Predictions of a model fitted to DFT for real and hypothetical materials (not simulated directly)

ML-r2SCAN run on V6NbW5 [Immm] finished: imaginary dielectric function ε2(633 nm) = 25.2
ML-r2SCAN+rVV10 run on AcCeP2Br [P2_1/m] finished: valence-band separation Ev1 − Ev2 within the VBM spin channel = 0.015 eV
ML-r2SCAN+U run on Cd4TeW3C4O24 [P21/c] finished: phonon free energy Fph(100 K) = 85.5 meV/atom
ML-r2SCAN run on KAu3In4 [P4/mmm] finished: vt = 1.38 km/s